Predictions of a model fitted to DFT for known or invented materials (not calculations).

[ML-r2SCAN+rVV10] a-Ta22.6Nb3.8Al2.9O70.6 (remark: a learned potential made the glass): ΔE_f = -3.02 eV/atom
[ML-r2SCAN+rVV10] a-Si29.2Al6.7B5.8O20.4N37.9 (remark: a learned potential made the glass): ΔE_f = -1.65 eV/atom